Estimates for ideal, clean interfaces

Q: What does estimated r2SCAN+rVV10 give for the CuAu (101)–LiAlO2 (100) interface (remark: this method failed a lab check: a work of adhesion's change between two substrates)?
A: The interface separation energy is 0.54 J/m2.